Surrogate-model predictions

According to estimated HSE06, the In_C substitutional defect immediately neighbouring interstitial O in 4H-SiC (remark: shallow levels aren't counted) has a -1/-3 thermodynamic level (from VBM) of 2.94 eV.

According to estimated HSE06, a nearest-neighbor pair of a Zn_B substitution and a Be_B substitution in zinc-blende BAs (remark: shallow levels aren't counted) has a 0/-2 ionization level above the VBM of 0.61 eV.

According to ML-HSE06, interstitial hydrogen beside an oxygen atom occupying a hafnium site in HfZrO4 (Pc) (an ordered alloy) (remark: shallow levels aren't counted) has a ε(+1/-1) referenced to the valence band edge of 2.87 eV.

At the ML-HSE06 level, a nearest-neighbor pair of a Ge_Zr substitution and a Be atom occupying a Zr site in monoclinic ZrO2 (P21/c) (remark: shallow levels aren't counted) shows a +1/0 charge-state transition energy above the VBM of 0.77 eV.

According to ML-predicted HSE06, the Br_O substitutional defect and P occupying one O site side by side in monoclinic HfO2 (remark: shallow levels aren't counted) has a transition level above valence band (0/-2) of 5.31 eV.

According to estimated HSE06, the nearest-neighbour pair of the C_O substitutional defect and As at a site normally held by Al in alpha-Al2O3 (remark: shallow levels aren't counted) has a +8/+6 level, VBM-referenced of 0.32 eV.

At the ML-estimated HSE06 level, Ni occupying one Sc site and Ta on the Sc sublattice on neighbouring sites in bixbyite Sc2O3 (remark: shallow levels aren't counted) shows a transition level above valence band (+3/+2) of 0.45 eV.

According to surrogate HSE06, Se occupying one O site as a nearest neighbour of interstitial Be in crystalline InGaZnO4, with Ga and Zn ordered in rows (remark: shallow levels aren't counted) has a +4/+2 ionization level above the VBM of 0.31 eV.

According to ML-estimated HSE06, the nearest-neighbour pair of an extra Cu atom between lattice sites and a single O atom replacing C in diamond (remark: shallow levels aren't counted) has an energy of the +1/0 transition above the valence band top of 2.06 eV.

At the surrogate HSE06 level, a nearest-neighbor pair of a Ni_i interstitial and a Cd_Mg substitution in rock-salt MgO (remark: shallow levels aren't counted) shows a ε(+3/+2) referenced to the valence band edge of 0.34 eV.

According to ML-predicted HSE06, a nearest-neighbor pair of the N vacancy and Ga substituting for N in wurtzite GaN (remark: shallow levels aren't counted) has a location of ε(+1/0) above the valence band edge of 2.08 eV.

According to ML-predicted HSE06, one In atom in place of a host Zn atom as a nearest neighbour of an interstitial Zn atom in wurtzite ZnO (remark: shallow levels aren't counted) has a thermodynamic charge transition level (+3/+1) from the valence band of 2.22 eV.

At the ML-estimated DFT-HSE06 level, Ag on Si's site next to interstitial vanadium (V, which isn't a vacancy) in diamond cubic Si (Fd-3m) (remark: shallow levels aren't counted) shows a (1-/0) defect level above the top of the valence band of 0.92 eV.